Surrogate-model predictions

According to surrogate r2SCAN+rVV10, R-3m RbHoO2(0001) on Fm-3m K2PtCl6(111) has an ideal work of separation of 0.5 J/m².
At the surrogate r2SCAN+rVV10 level, the P6$_3$mc molybdenum mononitride (10$\bar{1}$1)/Pbca zinc monoarsenide (010) interface (remark: this method failed a lab check: work of separation) shows an ideal work of separation of 2 J/m².
At the surrogate r2SCAN+rVV10 level, potassium(110) on top of tungsten monoboride (110) (remark: this method has passed no lab check, and failed one on pairs that react) shows an ideal work of separation of 1.2 J/m².
According to surrogate r2SCAN+rVV10, the P4$_2$/mnm ruthenium dioxide (110)/Fd$\bar{3}$m lutetium titanate (100) interface (remark: this method failed a lab check: work of separation) has an ideal work of separation of 1.2 J/m².